# Machine-learning estimates for possibly hypothetical materials (not calculations)

HgCa₂Ge₃O₉ in P-1, (001) surface, from the bulk band edges by ML-DFT (r2SCAN) → ionization potential (IP) 6.81 eV
Tl₂Se₂O₅ in P1, (10-1) surface, from the bulk band edges by ML-hybrid DFT (HSE06) → ionization potential (IP) 6.13 eV